amorphous Zn18Se68As14; ML-r2SCAN with HSE06's shift (remark: a learned potential made the glass; this method failed a lab check); predicted Tauc band gap 1.46 eV
amorphous Te35Sb30Se17S18; ML-r2SCAN with HSE06's shift (remark: a learned potential made the glass; this method failed a lab check); predicted Tauc band gap 0.90 eV
amorphous Al0.55B0.45OxNy (N/(N+O) = 0.32); ML-r2SCAN with HSE06's shift (remark: a learned potential made the glass; this method failed a lab check); predicted Tauc band gap 5.24 eV
amorphous Si52Ti42Ba6 oxide; ML-r2SCAN with HSE06's shift (remark: a learned potential made the glass; this method failed a lab check); predicted Tauc band gap 4.53 eV
amorphous La0.36Y0.27Si0.19Hf0.18O1.685; ML-r2SCAN with HSE06's shift (remark: a learned potential made the glass; this method failed a lab check); predicted Tauc band gap 5.65 eV
amorphous Al81B19 oxynitride with 36% N; ML-r2SCAN with HSE06's shift (remark: a learned potential made the glass; this method failed a lab check); predicted Tauc band gap 4.86 eV
amorphous Ge39Sb14Te47; ML-r2SCAN with HSE06's shift (remark: a learned potential made the glass; this method failed a lab check); predicted Tauc band gap 0.37 eV
amorphous Ge0.85Al0.15OxNy (N/(N+O) = 0.6); ML-r2SCAN with HSE06's shift (remark: a learned potential made the glass; this method failed a lab check); predicted Tauc band gap 3.35 eV
amorphous Ti0.55Hf0.32Nb0.13O2.065; ML-r2SCAN with HSE06's shift (remark: a learned potential made the glass; this method failed a lab check); predicted Tauc band gap 4.13 eV
amorphous Si0.89Ta0.11OxNy (N/(N+O) = 0.25); ML-r2SCAN with HSE06's shift (remark: a learned potential made the glass; this method failed a lab check); predicted Tauc band gap 4.22 eV
amorphous Hf0.39Pb0.38Ge0.23O1.62; ML-r2SCAN with HSE06's shift (remark: a learned potential made the glass; this method failed a lab check); predicted Tauc band gap 3.67 eV
amorphous Ti0.74Ta0.15Pb0.11O1.965; ML-r2SCAN with HSE06's shift (remark: a learned potential made the glass; this method failed a lab check); predicted Tauc band gap 3.91 eV
glassy SiO₂-ZrO₂-Al₂O₃ (molar ratio 55.8:42.6:1.5); ML-r2SCAN with HSE06's shift (remark: a learned potential made the glass; this method failed a lab check); predicted Tauc band gap 5.67 eV
amorphous Si0.55Mg0.45OxNy (N/(N+O) = 0.43); ML-r2SCAN with HSE06's shift (remark: a learned potential made the glass; this method failed a lab check); predicted Tauc band gap 4.86 eV
amorphous Si92Ba6P2 oxide; ML-r2SCAN with HSE06's shift (remark: a learned potential made the glass; this method failed a lab check); predicted Tauc band gap 7.12 eV
amorphous Te0.57Pb0.43O1.57; ML-r2SCAN with HSE06's shift (remark: a learned potential made the glass; this method failed a lab check); predicted Tauc band gap 3.47 eV
amorphous Ge38P21Sb9Te32; ML-r2SCAN with HSE06's shift (remark: a learned potential made the glass; this method failed a lab check); predicted Tauc band gap 0.31 eV
amorphous Ge15S41Sb44; ML-r2SCAN with HSE06's shift (remark: a learned potential made the glass; this method failed a lab check); predicted Tauc band gap 0.64 eV
amorphous Ge20Sb23Te57; ML-r2SCAN with HSE06's shift (remark: a learned potential made the glass; this method failed a lab check); predicted Tauc band gap 0.55 eV
amorphous Ge18Se40Sn42; ML-r2SCAN with HSE06's shift (remark: a learned potential made the glass; this method failed a lab check); predicted Tauc band gap 0.40 eV
amorphous Bi0.57Al0.27Ca0.09B0.07O1.455; ML-r2SCAN with HSE06's shift (remark: a learned potential made the glass; this method failed a lab check); predicted Tauc band gap 3.40 eV
amorphous Ta0.52Al0.36Zr0.12O2.08; ML-r2SCAN with HSE06's shift (remark: a learned potential made the glass; this method failed a lab check); predicted Tauc band gap 4.86 eV
amorphous Hf33Te45Se22; ML-r2SCAN with HSE06's shift (remark: a learned potential made the glass; this method failed a lab check); predicted Tauc band gap 1.58 eV
amorphous K0.52Si0.45B0.03OxNy (N/(N+O) = 0.35); ML-r2SCAN with HSE06's shift (remark: a learned potential made the glass; this method failed a lab check); predicted Tauc band gap 4.12 eV